Approximate values from a learned model for possibly hypothetical materials (not calculations):

non-crystalline Fe-Hf-W (23 at.% Hf and 5 at.% W, balance Fe) by ML-r2SCAN meta-GGA (remark: a learned potential made the glass) -> volumetric mass density 10.7 g/cc
zinc lanthanum zirconium indium oxide glass (Zn0.63La0.25Zr0.07In0.05O1.22) by ML-r²SCAN+rVV10 (remark: a learned potential made the glass) -> volumetric mass density 5.9 g/cc
Fe-P-B glass (33 at.% P and 28 at.% B, balance Fe) by ML-r2SCAN meta-GGA (remark: a learned potential made the glass) -> volumetric mass density 5.6 g/cc
Ge-Te-S glass (43 at.% Te and 7 at.% S, balance Ge) by ML-r²SCAN+rVV10 (remark: a learned potential made the glass) -> volumetric mass density 5.3 g/cc